Neural-network predictions for known or invented materials (not calculations):

ML-r2SCAN+U run on TaBaO9P2 (P1) finished: vibrational Helmholtz energy A_vib at 100 K = 81.3 meV/atom
ML-r2SCAN+rVV10 run on Mg2SiSe4 (Pnma) finished: vibrational Helmholtz energy A_vib at 100 K = 32.0 meV/atom
ML-r²SCAN run on In2SrBaB10O20 (P21) finished: vibrational Helmholtz energy A_vib at 100 K = 111.3 meV/atom
ML-r2SCAN+rVV10 run on RhTlF4 (C2/c) finished: vibrational Helmholtz energy A_vib at 100 K = 41.3 meV/atom